Surrogate-model predictions

ML-predicted r2SCAN+rVV10 predicts that β-W(110) grown on cubic LuMg(110) has an ideal work of separation of 3.73 J/m2.

ML-predicted r2SCAN+rVV10 gives P6/mmm YGa2(10-11) on Pm-3m HfRu(100) an ideal work of separation of 3.62 J/m2.

ML-predicted r2SCAN+rVV10 gives I4/mcm Mo5Si3(110) on Fm-3m Al(110) an ideal work of separation of 3.25 J/m2.

ML-predicted r2SCAN+rVV10 gives fluorite-type NiSi2(111) grown on spinel Ag2MoO4(111) (remark: this method failed a lab check: work of separation) an ideal work of separation of 1.45 J/m2.

ML-predicted r2SCAN+rVV10 predicts that fcc Cu(100) grown on orthorhombic NiGe(101) has an ideal work of separation of 3 J/m2.

ML-predicted r2SCAN+rVV10 predicts that face-centered cubic Ag(110) grown on cubic Nb3Ge(100) has an ideal work of separation of 2.74 J/m2.

ML-predicted r2SCAN+rVV10 predicts that L12 ThRh3(110) grown on orthorhombic SrZrO3(001) (remark: this method failed a lab check: work of separation) has an ideal work of separation of 2.26 J/m2.

ML-predicted r2SCAN+rVV10 predicts that Fm-3m TiC(100) on Cmcm Nb2B3(010) has an ideal work of separation of 3.42 J/m2.

ML-predicted r2SCAN+rVV10 predicts that orthorhombic YGe(001) grown on fcc Cu(100) has an ideal work of separation of 2.25 J/m2.

ML-predicted r2SCAN+rVV10 gives cubic GaAs(110) grown on rhombohedral KLuS2(0001) an ideal work of separation of 0.26 J/m2.

ML-predicted r2SCAN+rVV10 predicts that hexagonal Zr3Al3C5(0001) grown on hexagonal WSe2(0001) (remark: this method failed a lab check: work of separation) has an ideal work of separation of 1.34 J/m2.

ML-predicted r2SCAN+rVV10 predicts that Pm-3n Nb3Pt(110) on R-3c IrF3(01-12) (remark: this method failed a lab check: work of separation) has an ideal work of separation of 3.4 J/m2.